Estimates, from a fitted model

compound | ML-estimated elastic constant c33 [GPa]
Ta0.6Nb0.4 | 270
GeC | 410
Lu0.8Mn0.2 | 100
F2 | 11
MgRuO3 | 260
Ba3Li5Mn2As3O20 | 120
Mo5TiN2 (#140) | 480
Se5SnB2 | 35
SiNi5Au2 | 240
SiPbSeO6 | 150
RbDyTe2 | 53
La0.63Y0.37 | 57
Er0.99Ce0.01 | 80
TaN2 | 730
Br0.6Cl0.4 | 26
RbNCl3 | 22